Surrogate-model predictions

* C [#227], beryllium at a substitutional site adjacent to interstitial nitrogen: ML-predicted HSE06 pair binding energy (Be_C^1+ + N_i^1+ -> (Be_C-N_i)^2+, isolated defects minus complex) 5.42 eV
* zircon-type HfSiO4, gallium-for-oxygen substitution adjacent to a strontium-for-silicon substitution: ML-estimated HSE06 pair binding energy (Fermi energy at the conduction band edge, isolated defects minus complex) -2.06 eV
* 2H-WSe2 [P63/mmc], Be on W's site next to C on Se's site: ML-HSE06 pair binding energy (neutral defects, isolated defects minus complex) 0.68 eV
* Ge, arsenic at a substitutional site adjacent to interstitial lithium: ML-predicted HSE06 pair binding energy (As_Ge^1+ + Li_i^1+ + 2 e⁻ -> (As_Ge-Li_i)^0, isolated defects minus complex) 0.05 eV
* beta-Ga2O3, gallium vacancy adjacent to interstitial lithium: ML-estimated HSE06 pair binding energy (V_Ga^3- + Li_i^1+ -> (V_Ga-Li_i)^2-, isolated defects minus complex) 2.84 eV
* 4H-SiC, germanium-for-silicon substitution adjacent to a zinc-for-silicon substitution: estimated HSE06 pair binding energy (Ge_Si^0 + Zn_Si^1- -> (Ge_Si-Zn_Si)^1-, isolated defects minus complex) -0.03 eV
* tungstenite (WS2) [#194], iron-for-tungsten substitution adjacent to an oxygen-for-sulfur substitution: ML-estimated HSE06 pair binding energy (neutral defects, isolated defects minus complex) 0.05 eV
* hexagonal La2O3 [P-3m1], C on La's site next to Sn on La's site: surrogate HSE06 pair binding energy (C_La^1+ + Sn_La^1+ -> (C_La-Sn_La)^2+, isolated defects minus complex) 0.69 eV
* MgO, fluorine-for-oxygen substitution adjacent to interstitial copper: ML-HSE06 pair binding energy (neutral defects, isolated defects minus complex) 2.11 eV
* Si, phosphorus at a substitutional site adjacent to interstitial carbon: surrogate HSE06 pair binding energy (Fermi energy at mid-gap, isolated defects minus complex) 0.42 eV
* quartz (SiO2) [#154], lutetium-for-silicon substitution adjacent to a silicon vacancy: surrogate HSE06 pair binding energy (Lu_Si^1- + V_Si^0 -> (Lu_Si-V_Si)^1-, isolated defects minus complex) 3.16 eV
* c-BAs, phosphorus-for-boron substitution adjacent to a tellurium-for-arsenic substitution: estimated HSE06 pair binding energy (Fermi energy at the conduction band edge, isolated defects minus complex) 0.44 eV
* zinc-blende ZnSe [F-43m], Nb on Zn's site next to interstitial Na: ML-predicted HSE06 pair binding energy (Fermi energy at mid-gap, isolated defects minus complex) -0.25 eV
* InP, lanthanum-for-indium substitution adjacent to interstitial hydrogen: estimated HSE06 pair binding energy (La_In^0 + H_i^1- -> (La_In-H_i)^1-, isolated defects minus complex) 0.25 eV
* monoclinic HfO2, beryllium-for-hafnium substitution adjacent to a lutetium-for-hafnium substitution: surrogate HSE06 pair binding energy (Be_Hf^1+ + Lu_Hf^0 -> (Be_Hf-Lu_Hf)^1+, isolated defects minus complex) 1.22 eV
* ZnO, aluminum-for-zinc substitution adjacent to interstitial sodium: ML-HSE06 pair binding energy (Fermi energy at the valence band edge, isolated defects minus complex) -0.55 eV